| Compound | Space group | System | Method | Remark | Result |
|---|---|---|---|---|---|
| Al2O3–MgZn interface | - | - | ML-r2SCAN | a learned potential made the glass; this method failed a lab check | effective gate work function φ_m,eff 3.41 eV |
| Sr3Ca(O2)4 | I4/mcm | - | ML-r2SCAN | - | bulk elastic modulus 92 GPa |
| PbLa2ThW4O14(021) slab | C2/m | from the bulk band edges | ML-HSE06 | - | VBM depth below vacuum 4.30 eV |
| Ta4SiC2 | P6_3/mmc | - | ML-r2SCAN | - | estimated energy gap 0.00 eV |
| Na5InCl6 | C2/m | - | ML-r²SCAN+rVV10 | - | hole effective mass m_h* 3.3 m0 |
| 1L-MoSi2N4 supported on TiSe2 | - | - | ML-r²SCAN+rVV10 | - | unrelaxed W_sep 0.29 J/m^2 |
| CsGe2As2 | R-3m | - | ML-r²SCAN+rVV10 | - | estimated energy gap 0.00 eV |
| NiTa4O11 | C2/m | (100) surface | ML-r2SCAN | - | VBM depth below vacuum 7.34 eV |
| AuAlSe2(010) slab | Ibam | from the bulk band edges | ML-HSE06 | - | VBM depth below vacuum 5.67 eV |
| Co6GeB2(001) slab | C2/m | - | ML-r2SCAN | - | E_vac − E_F 4.63 eV |
| germanium-silicon-antimony-tellurium glass (33 at.% Ge, 33 at.% Si, 21 at.% Sb and 13 at.% Te) | - | - | ML-r²SCAN+rVV10 | a learned potential made the glass | E-modulus 57 GPa |
| film of ErS on F-terminated diamond (110) | - | - | ML-r2SCAN | - | specific interfacial energy -4.81 J/m^2 |